Surrogate-model predictions

Formula; Theory; Work of separation per unit area [J/m^2]
Ti5Si3(10-10)/Nb3Te(110) junction; ML-estimated r2SCAN+rVV10; 5.36
YbSi2(11-20)/Mo3Ge(100) junction; ML-estimated r2SCAN+rVV10; 2.96
Mo2N(101)/LaMg(100) junction; ML-estimated r2SCAN+rVV10; 3.33
YI3(0001)/cubic C(111) junction; ML-estimated r2SCAN+rVV10; 0.5